At the ML-r²SCAN+rVV10 shifted to the HSE06 gap level, CsTaS6 (Cc) shows a direct optical absorption onset E_onset at 10 μm⁻¹ of 3.15 eV. According to ML-r²SCAN+U shifted to the HSE06 gap, SnV4O8 (tin vanadium oxide) (Pm) has a direct optical absorption onset E_onset at 10 μm⁻¹ of 1.90 eV. According to ML-r²SCAN shifted to the HSE06 gap, BiGaAl2O6 (bismuth gallium aluminum oxide) (C2/c) has a direct optical absorption onset E_onset at 10 μm⁻¹ of 4.80 eV. According to ML-r²SCAN shifted to the HSE06 gap, Na2ZnSi3O8 (P21) has a direct optical absorption onset E_onset at 10 μm⁻¹ of 7.48 eV. At the ML-r²SCAN shifted to the HSE06 gap level, potassium nitrite (KNO2) (Cmcm) shows a direct optical absorption onset E_onset at 10 μm⁻¹ of 5.41 eV. According to ML-r²SCAN shifted to the HSE06 gap, LiErS2 (lithium erbium sulfide) (R-3m) has a direct optical absorption onset E_onset at 10 μm⁻¹ of 4.19 eV. At the ML-r²SCAN+rVV10 shifted to the HSE06 gap level, RbNa2I3 (Immm) shows a direct optical absorption onset E_onset at 10 μm⁻¹ of 5.51 eV. According to ML-r²SCAN+U shifted to the HSE06 gap, BaFeNb2O8 (barium iron niobium oxide) (P-1) has a direct optical absorption onset E_onset at 10 μm⁻¹ of 3.16 eV. At the ML-r²SCAN+U shifted to the HSE06 gap level, Mg3Ga2CoF15 (P-1) shows a direct optical absorption onset E_onset at 10 μm⁻¹ of 5.26 eV. At the ML-r²SCAN shifted to the HSE06 gap level, Rb3LaSb2O6 (P-3m1) shows a direct optical absorption onset E_onset at 10 μm⁻¹ of 4.44 eV. At the ML-r²SCAN+rVV10 shifted to the HSE06 gap level, Cs2NbSBr5 (I4mm) shows a direct optical absorption onset E_onset at 10 μm⁻¹ of 3.08 eV. According to ML-r²SCAN shifted to the HSE06 gap, Ag3GaCr2S6 (P-1) has a direct optical absorption onset E_onset at 10 μm⁻¹ of 2.67 eV.